formula  space group  system  functional  remark  result
YCo3O6  C2/m, No. 12  -  ML-r²SCAN+U  -  average electron effective mass 1.93 m_e
amorphous Hf oxynitride with 73% N  -  -  ML-r²SCAN with HSE06's shift  a learned potential made the glass; this method failed a lab check  predicted optical band gap E_g from the Tauc plot 2.89 eV
Pr3Zn2CdP3Se3  Ccce  -  ML-r²SCAN  -  r2SCAN high-frequency relative permittivity 10.2
Pb(001) on a MgAl2O4(001) substrate  -  -  ML-r²SCAN+rVV10 with HSE06 band edges  -  electron barrier height 3.19 eV
a-SiO2/a-HfO2 (Hg oxide layer, 3.6×10¹⁴ cations cm⁻²)  -  -  ML-r²SCAN  a learned potential made the glass; this method failed a lab check; the HfO2 is largely crystalline  threshold-voltage change (ΔV_TH) -0.661 V
MnUBr6  P-31m, No. 162  -  ML-r²SCAN+U+rVV10  -  predicted E_gap 1.52 eV
W  -  isolated Pt impurity  ML-r²SCAN  -  solution energy relative to the elemental solute 0.93 eV
CdGe2O5  P-1  -  ML-HSE06  -  electronic contribution to the dielectric constant 3.72